1. DyZn6Ag13Au8 (I-4): ML-r²SCAN least unscreened plasma energy over polarisations 4.8 eV
2. Li3Ti4N2O4 (Immm): ML-r²SCAN least unscreened plasma energy over polarisations 1.1 eV
3. Zn8Cu5Mo2Ir5 (Ama2): ML-r²SCAN least unscreened plasma energy over polarisations 2.3 eV
4. Ge2PSe (R-3m): ML-r²SCAN least unscreened plasma energy over polarisations 6.0 eV